Q: What does ML-r²SCAN give for PTiV in #62?
A: The elastic constant (C44) is 144 GPa.

Task: estimate the ML-r²SCAN result for Al4Ga2Sc3 in #12.
Answer: elastic constant (C44) 78 GPa

Task: estimate the ML-r2SCAN+rVV10 result for Br10Li4ORu2 in #139.
Answer: elastic constant (C44) 12 GPa

Task: estimate the ML-r²SCAN result for Zr6RuRh in I4/mmm.
Answer: elastic constant (C44) 59 GPa

Q: What does ML-r²SCAN give for Ba2EuO12Pt6 in #221?
A: The elastic constant (C44) is 57 GPa.

Q: What does ML-r²SCAN give for AlBeMn3Tc3 in #123?
A: The elastic constant (C44) is 112 GPa.

Task: estimate the ML-r²SCAN result for CuNiSe2 in Cmc21.
Answer: elastic constant (C44) 19 GPa

Task: estimate the ML-r²SCAN result for Zr2Ti3Ge5O15 in Pmm2.
Answer: elastic constant (C44) 29 GPa

Q: What does ML-r²SCAN give for Al4NiSi in #166?
A: The elastic constant (C44) is 57 GPa.

Q: What does ML-r²SCAN give for Ni2YZn9 in #141?
A: The elastic constant (C44) is 49 GPa.

Task: estimate the ML-r2SCAN+rVV10 and r2SCAN result for ordered Mg0.25Cd0.5Zn0.25Te in #71.
Answer: elastic constant (C44) 18 GPa

Q: What does ML-r²SCAN give for WAg2O4 in I41/a?
A: The elastic constant (C44) is 12 GPa.

Task: estimate the ML-r²SCAN result for Cu2InSe4Y in #82.
Answer: elastic constant (C44) 19 GPa

Q: What does ML-r²SCAN give for O2Sb in #52?
A: The elastic constant (C44) is 62 GPa.

Q: What does ML-r²SCAN give for Al2CuY3 in #6?
A: The elastic constant (C44) is 42 GPa.

Q: What does ML-r²SCAN give for La9In3C2 in P-3m1?
A: The elastic constant (C44) is 29 GPa.